# Output of a DFT surrogate for known or invented materials (not calculations)

β-Ga2O3/β-AlIn0.25Ga0.75O3 on β-Al0.5Ga1.5O3(−201) by an ML model of a dielectric-dependent hybrid+SOC (remark: this method failed a lab check) => hole barrier from the first layer into the second 0.02 eV
Y2O2(O2) (#12), N-on-O substitution (N_O) by ML-r²SCAN with HSE06 band edges (remark: further charges may be stable) => transition level above valence band (0/-1) 2.76 eV
ZnNiF4 (I41md) by ML-r²SCAN+U => mean electron effective mass 0.51 electron masses
Mn3Ni5 (#65), neutral missing Mn atom (v_Mn), Mn-rich by ML-DFT (r2SCAN) => formation energy 2.37 eV
La6Zr2NF (#225) by ML-r²SCAN+rVV10 => shear modulus 31.7 GPa
single-layer PtSe2 in contact with Ti(10-11) by ML-r²SCAN+rVV10 with HSE06 band edges (remark: this method failed a lab check) => electron barrier 1.68 eV
AsSbS4 (#142), at 300 K by ML-DFT (r2SCAN) => isotopically pure lattice thermal conductivity 0.82 W/(m K)
Sr2Mn4Fe5Pd6 (#139) by ML-DFT (r2SCAN) => formation energy -0.21 eV per atom